| Compound | Space group | Case | Method | Remark | Result |
|---|---|---|---|---|---|
| amorphous Sb<sub>28</sub>Te<sub>54</sub>Se<sub>18</sub> | - | - | ML-r²SCAN+rVV10 | a learned potential made the glass | Young's modulus 20.5 GPa |
| trigonal Na<sub>2</sub>SnP<sub>2</sub>O<sub>8</sub> | P-3, trigonal | - | ML-r2SCAN | - | hole mass 7.9 m_e |
| In0.125Ga0.875Sb/In0.375Al0.625As on InAs0.8125Sb0.1875(001) | - | - | ML-HSE06 with spin–orbit coupling | this method failed a lab check | hole barrier from the first layer into the second 0.65 eV |
| monoclinic InIrNd | C2/m, monoclinic | - | ML-r2SCAN | - | bulk modulus 93 GPa |
| Ba2PtAgZn | P21/m | Pt migration by the vacancy mechanism, path: the easiest | ML-r²SCAN on a learned potential's paths | - | migration barrier 1.41 eV |
| V2MnPd6 | C2/m | - | ML-PBEsol | - | bulk modulus 198 GPa |
| orthorhombic PtCaBaO<sub>4</sub> | Pnma, orthorhombic | neutral O monovacancy, oxygen-rich environment | ML-r²SCANh | - | formation energy 2.46 eV |
| junction between In<sub>0.6875</sub>Al<sub>0.3125</sub>As and In<sub>0.5</sub>Ga<sub>0.5</sub>P<sub>0.5</sub>Sb<sub>0.5</sub>, strained to GaSb (001) | - | - | ML-HSE06 with spin–orbit coupling | this method failed a lab check | hole barrier from the first layer into the second -0.32 eV |
| amorphous (Ta<sub>2</sub>O<sub>5</sub>)<sub>0.96</sub>(Al<sub>2</sub>O<sub>3</sub>)<sub>0.04</sub> | - | - | ML-r²SCAN+rVV10 | a learned potential made the glass | formation energy -3.03 eV/atom |
| monoclinic BaSeS | P2<sub>1</sub>/c, monoclinic | - | ML-r2SCAN | - | mean linear thermal expansion at 300 K 18.5 ppm/K |
| junction between In<sub>0.125</sub>Ga<sub>0.875</sub>As<sub>0.25</sub>Sb<sub>0.75</sub> and ZnS<sub>0.875</sub>Se<sub>0.125</sub>, strained to ZnS<sub>0.3125</sub>Se<sub>0.6875</sub> (001) | - | - | ML-HSE06 with spin–orbit coupling | this method failed a lab check | electron barrier from the first layer into the second 0.28 eV |
| LiAl2SbTe2 | I-4m2 | at 300 K | ML-r2SCAN | - | isotopically pure lattice thermal conductivity 15.2 W/(m K) |
| cubic MgLi<sub>2</sub>Ge<sub>3</sub>O<sub>8</sub> | P4<sub>3</sub>32, cubic | - | ML-PBEsol | - | shear modulus 73 GPa |
| D0a Cu<sub>3</sub>Al(001) on top of orthorhombic silicon disulfide (010) | - | - | ML-r²SCAN+rVV10 with HSE06 band edges | this method failed a lab check | electron barrier 1.08 eV |
| Rb2Ti9P3Rh3O24 | C2/c | - | ML-r²SCAN+U | - | hole mass 13.2 m_e |
| KTaO3/KTa0.5Sb0.5O3 on NdGaO3(001) | - | - | an ML model of a dielectric-dependent hybrid with spin–orbit coupling | this method failed a lab check | hole barrier from the first layer into the second 0.39 eV |
| orthorhombic ScMg<sub>2</sub>PN<sub>4</sub> | Pmn2<sub>1</sub>, orthorhombic | - | ML-r2SCAN | - | electronic permittivity 4.69 |
| trigonal ZnAu<sub>2</sub>Si<sub>2</sub> | P-3m1, trigonal | - | ML-r2SCAN | - | shear modulus 21.3 GPa |
| NASICON-type Ti<sub>4</sub>PbP<sub>6</sub>O<sub>24</sub> | - | - | ML-r2SCAN | - | formation energy -2.72 eV/atom |
| orthorhombic Be<sub>5</sub>Ca<sub>3</sub>Cs<sub>3</sub>F<sub>19</sub> | Pmmn, orthorhombic | - | ML-HSE06 | - | electronic permittivity 2.00 |
| monoclinic FeGa<sub>2</sub>InS<sub>6</sub> | C2/c, monoclinic | - | ML-r2SCAN | - | shear modulus 30.0 GPa |
| trigonal Bi<sub>4</sub>As<sub>2</sub>Se<sub>3</sub> | P-3m1, trigonal | H interstitial defect | an ML model of the study of a defect (r²SCAN+rVV10, against HSE06's band edges) | further charges may be stable | defect's formation energy in mid-gap, under the growth that favours it 0.91 eV |
| hexagonal In<sub>7</sub>SrAsP<sub>4</sub> | P6<sub>3</sub>/mmc, hexagonal | (10-12) face | ML-r2SCAN | - | adsorption energy of Cl by r2SCAN -1.55 eV |
| Nb(110) on ThO2(111) (fluorite structure) | - | - | ML-r²SCAN+rVV10 | this method failed a lab check | work of separation 1.50 J/m² |